Neural-network predictions for possibly hypothetical materials (not first-principles results):

ML-DFT (r2SCAN) run on monoclinic Cu3SnTa3O11 (space group Cc, #9), temperature: 300 finished: mean lattice thermal conductivity with one isotope of each element at 300 K by the Boltzmann equation in r2SCAN = 1.5 W/(m K)
ML-r2SCAN+rVV10 run on trigonal PtSn3Se4O4 (space group P-3m1, #164), temperature: 300 finished: mean lattice thermal conductivity with one isotope of each element at 300 K by the Boltzmann equation in r2SCAN = 19 W/(m K)